Machine-learning estimates, not calculations

With surrogate HSE06, we obtain for the nearest-neighbour pair of Ca on the Zn sublattice and N on the O sublattice in InGaZnO4 in P2/m (an ordered alloy) a binding energy of the neutral pair of -0.22 eV. With ML-HSE06, we obtain for one O atom in place of a host Si atom and a single K interstitial on neighbouring sites in α-quartz SiO2 an energy gain upon O_Si(-2) + K_i(+1) → O_Si–K_i(-1) of 4.22 eV. With estimated HSE06, we obtain for the Li_i defect next to Ta on the Hf sublattice in monoclinic HfO2 in P21/c (remark: shallow levels aren't counted) a location of ε(+2/+1) above the valence band edge of 4.24 eV. With surrogate r2SCAN, we obtain for Zn-site Sb with an adjacent Zn vacancy, q = +1 in zinc-blende ZnTe a migration barrier of 1.68 eV. Calculations on the C_N-Zn_Si pair in Si2N2O in Cmc21 with ML-estimated HSE06 yield a pair binding energy (C_N(0) + Zn_Si(-1) → C_N–Zn_Si(-1)) of 0.71 eV. With ML-HSE06, we obtain for a complex of nitrogen on the oxygen site and tungsten substituting for lanthanum in hexagonal La2O3 in P-3m1 a E_B (neutral) of 2.92 eV. Calculations on O on the N sublattice with one O atom in an interstitial position as its nearest neighbour in wurtzite GaN with surrogate HSE06 yield a fixed-charge binding energy (q = -1) of 2.2 eV. Calculations on an aluminum atom occupying a titanium site next to substitutional zinc on the titanium sublattice in rutile TiO2 with ML-predicted HSE06 yield a Fermi-level-dependent binding energy at mid-gap of -0.05 eV. With surrogate HSE06, we obtain for a complex of C on the Zr sublattice and La on the Zr sublattice at nearest-neighbour separation in HfZrO4 in Pc (an ordered alloy) an energy gain upon C_Zr(+2) + La_Zr(0) → C_Zr–La_Zr(+2) of 1.23 eV. Calculations on Ta migration by the vacancy mechanism in AlAs in F-43m (zinc-blende, on Al's site, paired with a vacancy of Al, charge -2) with surrogate r2SCAN yield an energy barrier for diffusion (excluding formation) of 2.02 eV. Calculations on the manganese interstitial next to the vanadium interstitial in OZn with estimated DFT-HSE06 yield a pair binding energy (EF at midgap, positive means attraction) of -0.54 eV. With ML-predicted HSE06, we obtain for a complex of a Cl_O substitution and lutetium replacing an aluminum atom in theta-Al2O3 in C2/m (remark: shallow levels aren't counted) a ε(+1/-1) − E_V of 6.23 eV.